Machine-learning estimates, not calculations

crystal	case	theory	binding energy (positive if they attract) (Fermi level at the conduction band's bottom) [eV]
wurtzite AlN	Ge substituting for Al paired with Na replacing an Al atom	surrogate HSE06	-0.5